Calculated results with some random noise added

Compound  Space group  Case  Functional  Remark  Result
La2O3  P-3m1  S migration by the vacancy mechanism, hexagonal, on O's site, paired with a vacancy of O, charge +2  approximate r2SCAN  -  migration enthalpy (within the (0 0 1) plane) 1.35 eV
α-Al2O3  -  nearest-neighbour configuration of substitutional Y on the Al site and substitutional Hf on the Al site  approximate HSE06  -  binding energy associated with Hf_Al(+1) + Y_Al(0) → Hf_Al–Y_Al(+1) 0.25 eV
cubic CaF2  -  La_Ca-Y_Ca pair  approximate HSE06  -  energy lowering upon pairing, La_Ca(+1) + Y_Ca(+1) → La_Ca–Y_Ca(+2) -0.01 eV
monoclinic ZrO2  -  Sr on Zr's site next to Ta on Zr's site  approximate HSE06  the host may rearrange around Sr_Zr(0)  charge-neutral pair binding energy 2.86 eV
4H-SiC  -  complex of B at a C site and substitutional O on the C sublattice  approximate HSE06  -  binding energy (attraction positive) for B_C(-1) + O_C(+2) → B_C–O_C(+1) 1.21 eV
wurtzite ZnO  -  interstitial zinc beside a magnesium atom occupying a zinc site  approximate HSE06  Mg_Zn–Zn_i(+2) has rearranged away from the named sites  binding energy (Fermi level at the conduction band's bottom) 0.38 eV
HfSiO4  I41/amd  vacant O site directly beside Al substituting for Si  approximate HSE06  -  stabilization energy of the pair in Al_Si(-1) + v_O(0) → Al_Si–v_O(-1) -0.17 eV
ZB GaAs  -  complex of one Zn atom in place of a host Ga atom and Te on the As sublattice at nearest-neighbour separation  approximate HSE06  -  equilibrium binding energy at the valence band's top -0.04 eV
α-quartz SiO2  -  fluorine at an oxygen site  approximate HSE06  -  transition level for +1/-1 relative to the VBM 5.63 eV
rutile SnO2  -  single N atom replacing O and a single Ta atom replacing Sn on neighbouring sites  approximate HSE06  -  energy of the +1/0 transition above the valence band top 1.43 eV
rutile TiO2  -  F on the O site beside Al substituting for Ti  approximate HSE06  sensitive to the host's soft mode  binding energy of the 0 complex 0.16 eV
bulk hexagonal BN  -  Si substituting for B immediately neighbouring the B vacancy  approximate HSE06  v_B can rearrange into a lower defect  binding energy associated with Si_B(+1) + v_B(-1) → Si_B–v_B(0) 2.08 eV
monoclinic HfO2  P21/c  complex of an extra, interstitial nitrogen atom and an extra, interstitial nitrogen atom  approximate HSE06  N_i can rearrange into a lower defect  complex binding energy, N_i(+1) + N_i(+1) → N_i–N_i(+2) 2.28 eV
wurtzite GaN  -  B_Ga-Cd_Ga complex  approximate HSE06  -  energy lowering upon pairing, B_Ga(+1) + Cd_Ga(0) → B_Ga–Cd_Ga(+1) 0.44 eV
zinc-blende AlAs  -  As vacancy paired with a H_i interstitial  approximate HSE06  -  binding energy (positive if they attract) (v_As(-1) + H_i(-1) → v_As–H_i(-2)) 0.73 eV
Y2O3  Ia-3  F migration by the interstitial mechanism, bixbyite, charge -1  approximate r2SCAN  -  energy barrier for diffusion (excluding formation) (in all three dimensions) 1.66 eV
c-BAs  -  vacant B site adjacent to an interstitial H atom  approximate HSE06  -  energy released by the reaction v_B(-1) + H_i(-1) → v_B–H_i(-2) 2.52 eV
beta-Si3N4  P63/m  C on N's site next to P on Si's site  approximate HSE06  -  energy lowering upon pairing, C_N(+1) + P_Si(+1) → C_N–P_Si(+2) -0.71 eV
InGaZnO4  P2/m  Al substituting for Zn with interstitial F as its nearest neighbour, an ordered alloy  approximate HSE06  F_i can rearrange into a lower defect  binding energy (positive if they attract) (between neutral defects) 2.53 eV
cuprite Cu2O  -  zinc at a copper site beside a chlorine atom occupying an oxygen site  approximate HSE06  the host may rearrange around Cl_O–Zn_Cu(-1)  transition level above valence band (0/-1) 1.67 eV
β-Ga2O3  C2/m  Cl on O's site next to Zr on Ga's site  approximate HSE06  -  charge-neutral pair binding energy -1.15 eV
wurtzite AlN  P63mc  complex of C at a N site and a C_N substitution  approximate HSE06  C_N–C_N(+4) may not be converged; C_N–C_N(+3) may not be converged  +4/+3 level, VBM-referenced 0.51 eV
HfZrO4  Pc  Sc at a site normally held by Hf with a vacancy left by a missing O atom as its nearest neighbour, an ordered alloy  approximate HSE06  -  distance of the -2/-3 level below the conduction band -0.25 eV
orthorhombic Si2N2O  -  Cl_i [+1]  approximate r2SCAN  -  hopping barrier for long-range diffusion (along [0 0 1]) 0.02 eV